Learned estimates of DFT results for materials that may not exist

Ba2GaGeN (space group P2_1/m), Pm dopant on a Ga site, in the growth that favours it most / ML-r2SCAN+rVV10 with HSE06 band edges (remark: further charges may be stable) / formation energy for E_F in the middle of the band gap: 2.20 eV
Sr2Al2O5 (space group Ima2), Ba dopant on a Sr site, in the growth that favours it most / ML-r2SCAN with HSE06 band edges (remark: further charges may be stable) / formation energy for E_F in the middle of the band gap: 0.40 eV
AuScSeS (space group P3m1), Au on the Se site, in the growth that favours it most / ML-r2SCAN+rVV10 with HSE06 band edges (remark: further charges may be stable) / formation energy for E_F in the middle of the band gap: 1.61 eV
Lu2Si2O7 (space group P41212), N on O's site / an ML model of the study of a defect (r2SCAN, against HSE06's band edges) (remark: further charges may be stable) / ΔH_f of the defect at E_F = E_VBM + E_g/2 in its most favorable growth limit: 1.63 eV
Ni2W2O9 (space group P-1), O self-interstitial, in the growth that favours it most / ML-r2SCAN with HSE06 band edges (remark: further charges may be stable) / formation energy for E_F in the middle of the band gap: 2.03 eV
Sr2CdO3 (space group C2/c), interstitial Ag / an ML model of the study of a defect (r2SCAN, against HSE06's band edges) (remark: further charges may be stable) / ΔH_f of the defect at E_F = E_VBM + E_g/2 in its most favorable growth limit: 2.81 eV
Ba2Ga6O11 (space group Pnnm), Cl dopant on an O site, in the growth that favours it most / ML-r2SCAN with HSE06 band edges (remark: further charges may be stable) / formation energy for E_F in the middle of the band gap: 0.94 eV
MgZn2O3 (space group Imm2), F dopant on an O site, in the growth that favours it most / ML-r2SCAN with HSE06 band edges (remark: further charges may be stable) / formation energy for E_F in the middle of the band gap: -0.31 eV
yttrium platinum antimonide (space group F-43m), C dopant on a Sb site, in the growth that favours it most / ML-r2SCAN with HSE06 band edges (remark: further charges may be stable) / formation energy for E_F in the middle of the band gap: 4.50 eV
CsErS4 (space group P4/nbm), Cs vacancy, in the growth that favours it most / ML-r2SCAN+rVV10 with HSE06 band edges (remark: further charges may be stable) / formation energy for E_F in the middle of the band gap: -0.36 eV
LiGeGaO4 (space group I-4), Ge on the Ga site, in the growth that favours it most / ML-r2SCAN with HSE06 band edges (remark: further charges may be stable) / formation energy for E_F in the middle of the band gap: -0.65 eV
ordered Sb2Se2.625S0.375 (space group P-1), Ca dopant on a Sb site / an ML model of the study of a defect (r2SCAN+rVV10, against HSE06's band edges) (remark: further charges may be stable) / ΔH_f of the defect at E_F = E_VBM + E_g/2 in its most favorable growth limit: 0.34 eV
Ge4SeS3 (space group P-1), Sb on Se's site / an ML model of the study of a defect (r2SCAN+rVV10, against HSE06's band edges) (remark: further charges may be stable) / ΔH_f of the defect at E_F = E_VBM + E_g/2 in its most favorable growth limit: 0.86 eV
KDyS2 (space group R-3m), Cl on S's site, in the growth that favours it most / ML-r2SCAN+rVV10 with HSE06 band edges (remark: further charges may be stable) / formation energy for E_F in the middle of the band gap: -0.50 eV
boron nitride (space group P6_3mc), Ge dopant on a B site, in the growth that favours it most / ML-r2SCAN with HSE06 band edges (remark: further charges may be stable) / formation energy for E_F in the middle of the band gap: 5.55 eV
ordered Mg0.5Zn0.5SnAs2 (space group I-4), Cs dopant on a Zn site / an ML model of the study of a defect (r2SCAN+rVV10, against HSE06's band edges) (remark: further charges may be stable) / ΔH_f of the defect at E_F = E_VBM + E_g/2 in its most favorable growth limit: 3.35 eV
Al4GeSe7 (space group Pc), Se on Ge's site, in the growth that favours it most / ML-r2SCAN+rVV10 with HSE06 band edges (remark: further charges may be stable) / formation energy for E_F in the middle of the band gap: 1.56 eV
carborundum (space group P6_3mc), Al dopant on a Si site, in the growth that favours it most / ML-r2SCAN with HSE06 band edges (remark: further charges may be stable) / formation energy for E_F in the middle of the band gap: 0.66 eV
Dy3Sc2Ga3O12 (space group P1), interstitial Dy, in the growth that favours it most / ML-r2SCAN with HSE06 band edges (remark: further charges may be stable) / formation energy for E_F in the middle of the band gap: 4.82 eV
Sr2AgP (space group R-3m), Sr on the Ag site, in the growth that favours it most / ML-r2SCAN with HSE06 band edges (remark: further charges may be stable) / formation energy for E_F in the middle of the band gap: 1.16 eV
Ti2Mn2NbAl4VO17 (space group R3), Al vacancy, in the growth that favours it most / ML-r2SCAN with HSE06 band edges (remark: further charges may be stable) / formation energy for E_F in the middle of the band gap: 2.03 eV
Ba2GeC2 (space group P21/c), Al on C's site, in the growth that favours it most / ML-r2SCAN+rVV10 with HSE06 band edges (remark: further charges may be stable) / formation energy for E_F in the middle of the band gap: 2.65 eV
Na14Ba2O9 (space group P-3), As dopant on an O site, in the growth that favours it most / ML-r2SCAN with HSE06 band edges (remark: further charges may be stable) / formation energy for E_F in the middle of the band gap: 2.72 eV
Mg2Ti3O8 (space group C2/m), Nb dopant on a Ti site, in the growth that favours it most / ML-r2SCAN+rVV10 with HSE06 band edges (remark: further charges may be stable) / formation energy for E_F in the middle of the band gap: -0.62 eV
gudmundite (FeSbS), P dopant on a S site, in the growth that favours it most / ML-r2SCAN with HSE06 band edges (remark: further charges may be stable) / formation energy for E_F in the middle of the band gap: 0.36 eV
Ba4Sn3O10 (space group I4/mmm), Ni on Sn's site, in the growth that favours it most / ML-r2SCAN with HSE06 band edges (remark: further charges may be stable) / formation energy for E_F in the middle of the band gap: 1.12 eV
gallium(III) arsenide (space group F-43m), interstitial H / an ML model of the study of a defect (r2SCAN, against HSE06's band edges) (remark: further charges may be stable) / ΔH_f of the defect at E_F = E_VBM + E_g/2 in its most favorable growth limit: 2.21 eV
ordered InAs0.75P0.25 (space group Pmm2), O dopant on a P site, in the growth that favours it most / ML-r2SCAN+rVV10 with HSE06 band edges (remark: further charges may be stable) / formation energy for E_F in the middle of the band gap: 1.57 eV
Ca6Tm3AlN8 (space group C2/c), interstitial F, in the growth that favours it most / ML-r2SCAN with HSE06 band edges (remark: further charges may be stable) / formation energy for E_F in the middle of the band gap: 1.47 eV
orthorhombic perovskite praseodymium indate, N dopant on an O site, in the growth that favours it most / ML-r2SCAN with HSE06 band edges (remark: further charges may be stable) / formation energy for E_F in the middle of the band gap: 2.80 eV
B3 zinc(II) oxide, F dopant on an O site, in the growth that favours it most / ML-r2SCAN with HSE06 band edges (remark: further charges may be stable) / formation energy for E_F in the middle of the band gap: -0.76 eV
Rb2TiP2 (space group Ibam), interstitial H / an ML model of the study of a defect (r2SCAN+rVV10, against HSE06's band edges) (remark: further charges may be stable) / ΔH_f of the defect at E_F = E_VBM + E_g/2 in its most favorable growth limit: 0.95 eV